YAl(CN2)3 (R3c), (02-21) surface by ML-DFT (r2SCAN) => surface energy 0.70 J/m2
monoclinic C₁₁H₁₂ClP (No. 4) by ML-r2SCAN+rVV10 => hole mass 7.9 m_e
WGe2 on Si(111), with segregated Te by ML-DFT (r2SCAN) => interface energy 1.23 J/m²
MgCuSiTe4Au (Pc) by ML-TASK => estimated band gap 1.59 eV
(001)-oriented tetragonal Nb₅O₄Co₄ surface (No. 87) by ML-DFT (r2SCAN) => work function 3.73 eV
amorphous Hf82Sr11As7 oxide by ML-DFT (r2SCAN) (remark: a learned potential made the glass) => static dielectric constant 17.4
GaAsP (62.5% P)/Zn₀.₆₈₇₅Mg₀.₃₁₂₅S₀.₃₁₂₅Se₀.₆₈₇₅ heterojunction, coherently strained to (001)-oriented GaAs by ML-HSE06 + SOC (remark: this method failed a lab check) => electron barrier from the first layer into the second -0.07 eV
rhombohedral magnesium (Mg) (No. 166), dilute Ga dopant by ML-r2SCAN+rVV10 => heat of solution from its element -0.19 eV
monoclinic Y₂MgSiO₆ (No. 4) by ML-r2SCAN+U => electron effective mass 0.76 m_e
Zn2Y2S5 (P-3m1) by ML-DFT (r2SCAN) => estimated band gap 2.01 eV
MgSiON glass (22.2 at.% Mg, 20.5 at.% Si, 45.9 at.% O and 11.5 at.% N) by an ML model of a learned potential => density 2.76 g/cm³
rhombohedral Ba₃Th₃B₄O₁₅ (No. 167) by ML-DFT (r2SCAN) (remark: without LO-TO splitting) => highest zone-center phonon 1217 cm-1
Nb3Ge on InAlAs2(001) by ML-r2SCAN with HSE06 band edges (remark: this method failed a lab check) => electron barrier 0.58 eV
TaSiNaBON glass (17.8 at.% Ta, 12.6 at.% Si, 10.9 at.% Na, 2.2 at.% B, 13 at.% O and 43.6 at.% N) by ML-r2SCAN+rVV10 (remark: a learned potential made the glass) => Young's modulus 121 GPa
I41/amd Zr9S2(001) on P63/mmc GaS(0001) by ML-r2SCAN+rVV10 with HSE06 band edges (remark: this method failed a lab check) => electron barrier 1.30 eV
monoclinic AlCr₃Cu₂As₂O₁₅ (No. 8) by ML-r2SCAN+U => shear modulus 87 GPa